{"compound": "SnO2", "space_group": "P42/mnm", "system": "oxygen hopping between interstitial positions, path: the easiest", "method": "ML-HSE06 on a learned potential's paths", "E_m [eV]": 0.89}
{"compound": "Zn3Ni4Ge", "space_group": "C2/m", "system": "migration of the germanium vacancy, path: the easiest", "method": "ML-r²SCAN on a learned potential's paths", "E_m [eV]": 1.24}
{"compound": "AlTi7P8", "space_group": "Fm-3m", "system": "P migration by the vacancy mechanism, path: the easiest", "method": "ML-r²SCAN on a learned potential's paths", "E_m [eV]": 2.32}
{"compound": "Ba3PO2N2F", "space_group": "P-1", "system": "F migration by the interstitial mechanism, charge: -1, path: the easiest", "method": "ML-r²SCAN on a learned potential's paths", "E_m [eV]": 0.37}
{"compound": "ScTlBaTe2Se", "space_group": "Cmcm", "system": "thallium hopping between interstitial positions, ion charge: 1, path: the easiest", "method": "ML-HSE06 on a learned potential's paths", "E_m [eV]": 0.25}
{"compound": "Hf2N2Po", "space_group": "P21/m", "system": "migration of the polonium vacancy, ion charge: 3, path: the easiest", "method": "ML-HSE06 on a learned potential's paths", "E_m [eV]": 1.68}
{"compound": "TbAsTe", "space_group": "Pnma", "system": "Te migration by the vacancy mechanism, path: the easiest", "method": "ML-r²SCAN on a learned potential's paths", "E_m [eV]": 1.59}
{"compound": "PbMnCu2O4", "space_group": "Pmn21", "system": "copper hopping between interstitial positions, ion charge: 1, path: the easiest", "method": "ML-r²SCAN on a learned potential's paths", "E_m [eV]": 0.31}
{"compound": "LaSe", "space_group": "Pm-3m", "system": "lanthanum hopping between interstitial positions, path: the easiest", "method": "ML-r²SCAN on a learned potential's paths", "E_m [eV]": 0.34}
{"compound": "ordered AlAs0.875Sb0.125", "space_group": "R3", "system": "migration of the aluminum vacancy, ion charge: 3, path: the easiest", "method": "ML-r²SCAN+rVV10 on a learned potential's paths", "E_m [eV]": 1.72}
{"compound": "Mg2InTaO6", "space_group": "R3", "system": "Ta migration by the vacancy mechanism, charge: 2, path: the easiest", "method": "ML-r²SCAN on a learned potential's paths", "E_m [eV]": 3.26}
{"compound": "Ir3RuO8", "space_group": "Immm", "system": "migration of the oxygen vacancy, path: the easiest", "method": "ML-r²SCAN on a learned potential's paths", "E_m [eV]": 3.05}
{"compound": "Ag3TaF8", "space_group": "P1", "system": "F migration by the vacancy mechanism, charge: -1, path: the easiest", "method": "ML-r²SCAN on a learned potential's paths", "E_m [eV]": 0.06}
{"compound": "MgNi2FeV3O12", "space_group": "Imma", "system": "migration of the magnesium vacancy, ion charge: 2, path: the easiest", "method": "ML-HSE06 on a learned potential's paths", "E_m [eV]": 1.29}
{"compound": "pyrochlore Ru2Y2O7", "system": "migration of the oxygen vacancy, ion charge: -2, path: the easiest", "method": "ML-HSE06 on a learned potential's paths", "E_m [eV]": 0.72}
{"compound": "KSiAgTe3", "space_group": "Pmm2", "system": "Ag migration by the vacancy mechanism, charge: 1, path: the easiest", "method": "ML-r²SCAN on a learned potential's paths", "E_m [eV]": 0.36}
{"compound": "Tb10Se4I3Br3O20", "space_group": "P4/nbm", "system": "Br migration by the vacancy mechanism, charge: -1, path: the easiest", "method": "ML-HSE06 on a learned potential's paths", "E_m [eV]": 1.30}
{"compound": "Co21Al2Zn6", "space_group": "Fm-3m", "system": "Co migration by the vacancy mechanism, path: the easiest", "method": "ML-r²SCAN on a learned potential's paths", "E_m [eV]": 1.00}
{"compound": "SnSb2O6", "space_group": "C2/c", "system": "tin hopping between interstitial positions, ion charge: 2, path: the easiest", "method": "ML-r²SCAN on a learned potential's paths", "E_m [eV]": 1.13}
{"compound": "V3GdO9", "space_group": "P21/m", "system": "migration of the gadolinium vacancy, ion charge: 3, path: the easiest", "method": "ML-HSE06 on a learned potential's paths", "E_m [eV]": 2.57}
{"compound": "BiV2Be3O8", "space_group": "Imm2", "system": "migration of the beryllium vacancy, ion charge: 2, path: the easiest", "method": "ML-r²SCAN+U on a learned potential's paths", "E_m [eV]": 1.70}
{"compound": "GaCsP", "space_group": "P42/mcm", "system": "migration of the cesium vacancy, ion charge: 3, path: the easiest", "method": "ML-r²SCAN+rVV10 on a learned potential's paths", "E_m [eV]": 0.43}
{"compound": "B2O3", "space_group": "R-3c", "system": "migration of the boron vacancy, ion charge: 3, path: the easiest", "method": "ML-r²SCAN on a learned potential's paths", "E_m [eV]": 1.66}
{"compound": "Pt2LaSi", "space_group": "P-3", "system": "migration of the platinum vacancy, path: the easiest", "method": "ML-r²SCAN on a learned potential's paths", "E_m [eV]": 1.31}